Estimated by a model fitted to DFT

ML-predicted HSE06 gives K at an interstitial site in the first coordination shell of W at a site normally held by Hf in monoclinic HfO2 (remark: shallow levels aren't counted) a location of ε(0/-2) above the valence band edge of 5.18 eV.